{"formula": "GaCa2Si", "sg": "#63", "xc": "ML-r2SCAN meta-GGA", "ΔE_f [eV/atom]": -0.6}
{"formula": "RuMg2Y", "sg": "#187", "xc": "ML-r2SCAN meta-GGA", "ω_p [eV]": 3.8}
{"formula": "AsReO4", "sg": "#12", "xc": "ML-r2SCAN meta-GGA", "predicted VBM–CBM gap [eV]": 0.0}
{"formula": "CaLaO4SiF", "sg": "#54", "xc": "ML-r2SCAN meta-GGA", "hole effective mass [m_e]": 3}
{"formula": "CoZn2SrF8", "sg": "#82", "xc": "ML-r²SCAN+U", "electron band mass [m_e]": 0.6}
{"formula": "Im-3m W(111) on P-4m2 CdZnTe2(001) [zincblende (100)]", "xc": "ML-r²SCAN+rVV10 with HSE06 band edges", "remark": "this method failed a lab check", "φ_Bn [eV]": 0.7}
{"formula": "Bi2CuLi5", "sg": "#115", "xc": "ML-r2SCAN meta-GGA", "rigidity modulus [GPa]": 25}
{"formula": "HfZrIn", "sg": "P-4c2", "xc": "ML-r2SCAN meta-GGA", "bulk elastic modulus [GPa]": 103}
{"formula": "BeTe (beryllium telluride)", "sg": "#186", "case": "vanadium substituting for Be", "xc": "ML-r²SCAN with HSE06 band edges", "remark": "further charges may be stable", "(0/+1) defect level above the top of the valence band [eV]": 0.6}
{"formula": "C (carbon)", "sg": "#194", "case": "dilute N_C center", "xc": "ML-r²SCAN+rVV10", "heat of solution ΔH_sol from the pure element [eV]": 1.0}
{"formula": "NbOsSe4 in bilayer form", "xc": "ML-r²SCAN+rVV10", "remark": "this method failed a lab check", "ideal work of separation [J m⁻²]": 0.37}
{"formula": "ordered Mg0.5Zn0.5As", "sg": "#19", "xc": "ML-r2SCAN meta-GGA", "electronic part of the relative permittivity (ε_el)": 13}
{"formula": "Ba0.5Ca0.5SnO3/Ca0.5Pb0.5SnO3 heterostructure grown on PbSnO3(001)", "xc": "an ML model of a dielectric-dependent hybrid + SOC", "remark": "this method failed a lab check", "ΔE_v (first layer relative to the second layer) [eV]": -1.3}
{"formula": "SrTaO2N (strontium tantalum oxynitride)", "sg": "#20", "case": "H_i center", "xc": "an ML model of the study of a defect (r²SCAN, against HSE06's band edges)", "remark": "further charges may be stable", "E_f(defect) at E_F = (E_V + E_C)/2 for the most favorable chemical potentials [eV]": 0.4}
{"formula": "hcp tungsten", "case": "dilute Si dopant", "xc": "ML-r2SCAN meta-GGA", "heat of solution ΔH_sol from the pure element [eV]": 0.4}
{"formula": "C13H13FNb2OS", "sg": "P-1", "xc": "ML-r²SCAN+rVV10", "electron band mass [m_e]": 11}
{"formula": "a-Ga0.11Si0.13Te0.76", "xc": "ML-r²SCAN+D3", "remark": "a learned potential made the glass", "predicted electronic gap not counting tail states [eV]": 1.1}
{"formula": "Fe2NiCl6", "sg": "#12", "xc": "ML-r²SCAN+U", "rigidity modulus [GPa]": 10}
{"formula": "Ga3K21Si8Se24", "sg": "#130", "xc": "ML-HSE06 hybrid DFT", "predicted VBM–CBM gap [eV]": 2.7}
{"formula": "VP2O7", "sg": "#43", "case": "(010) surface plane", "xc": "ML-RPBE", "DFT-RPBE adsorption energy E_ads of H [eV]": -0.6}
{"formula": "Cu2CeBa2Se5", "sg": "#12", "xc": "ML-HSE06 hybrid DFT", "predicted VBM–CBM gap [eV]": 1.0}
{"formula": "Tl4GeSe4", "sg": "#15", "case": "300 K", "xc": "ML-r²SCAN+rVV10", "isotopically pure lattice thermal conductivity [W/(m K)]": 0.31}
{"formula": "Ga2InSb3", "sg": "#9", "case": "Ir_Ga center, at the chemical potential limit most favorable to the defect", "xc": "ML-r²SCAN+rVV10 with HSE06 band edges", "remark": "further charges may be stable", "midgap formation energy [eV]": 2.6}
{"formula": "Ta2Fe10Co3TcPd3", "sg": "Pmmn", "case": "(101) surface", "xc": "ML-r2SCAN meta-GGA", "surface energy γ [J m⁻²]": 2.3}